Machine-learning estimates, not calculations

formula & functional & remark & work of interfacial separation [J m⁻²] \\
\hline
Ta$_{2}$C(0001) (P-3m1) with a NbIr(100) (P4/mmm) overlayer & ML-predicted r2SCAN+rVV10 & - & 6 \\
P4/mmm FeNi(101) on I4/mcm CuAl2(110) & ML-predicted r2SCAN+rVV10 & - & 3.8 \\
Ru(10-10) (P6$_{3}$/mmc) with an YSi$_{2}$(001) (I4$_{1}$/amd) overlayer & ML-predicted r2SCAN+rVV10 & - & 4.7 \\
InP(100) (F-43m) with a ThN(100) (Fm-3m) overlayer & ML-predicted r2SCAN+rVV10 & this method failed a lab check: work of separation & 1.7 \\